{"formula": "cubic YEr7Mg8 intermetallic", "sg": "Pm-3m, No. 221", "xc": "ML-r2SCAN meta-GGA", "F_vib including zero-point energy at 200 K [meV per atom]": -5.0}
{"formula": "zircon-type YVO4", "xc": "ML-r2SCAN meta-GGA", "F_vib including zero-point energy at 200 K [meV per atom]": 62.7}